Estimates for ideal, clean interfaces

Within surrogate r2SCAN+rVV10, a tetragonal NbP(001)/cubic ScPt3(100) junction is found to have a separation work of 4.8 J/m². Within surrogate r2SCAN+rVV10, a hexagonal ScB2(11-20)/tetragonal PaAs2(001) junction is found to have a separation work of 1.9 J/m². a cubic NiAl(110)/rock-salt CdO(100) junction was studied in surrogate r2SCAN+rVV10 (remark: this method failed a lab check: work of separation), where its separation work equals 1.4 J/m². Within surrogate r2SCAN+rVV10, Mg(0001) in contact with rock salt-structured TaC(110) (remark: this method has passed no lab check, and failed one on pairs that react) is found to have an ideal work of separation (W_sep) of 3 J/m². Within surrogate r2SCAN+rVV10, a tetragonal TaO2(110)/orthorhombic Pd3S(001) junction is found to have a separation work of 1.5 J/m². Within surrogate r2SCAN+rVV10, a rhombohedral Sb(0001)/trigonal MgI2(01-11) junction (remark: this method failed a lab check: work of separation) is found to have a separation work of 0.2 J/m². Within surrogate r2SCAN+rVV10, a trigonal SiTe2(01-11)/tetragonal Nb4N5(100) junction is found to have a separation work of 1.5 J/m². Within surrogate r2SCAN+rVV10, a trigonal SiO2(01-11)/cubic AlP(111)A junction is found to have a separation work of 1.8 J/m². Within surrogate r2SCAN+rVV10, a tetragonal MgF2(100)/cubic CaS(100) junction is found to have a separation work of 0.4 J/m². a tetragonal Hf2Si(101)/trigonal MgBr2(0001) junction was studied in surrogate r2SCAN+rVV10 (remark: this method failed a lab check: work of separation), where its separation work equals 0.4 J/m². an orthorhombic FeAl6(111)/trigonal SiO2(10-11) junction was studied in surrogate r2SCAN+rVV10 (remark: this method failed a lab check: work of separation), where its separation work equals 2.1 J/m². Within surrogate r2SCAN+rVV10, a hexagonal PtSb(10-10)/cubic LaS(100) junction is found to have a separation work of 1.5 J/m².